Estimated by a model fitted to DFT

Formula; Theory; Remark; Work of separation [J/m²]
β-Mo2N(001) with a cubic YSe(100) overlayer; surrogate r²SCAN+rVV10; -; 1.9
Ru(0001)–C40-structured TaSi2(11−21) interface; surrogate r²SCAN+rVV10; this method has passed no lab check, and failed one on pairs that react; 5.2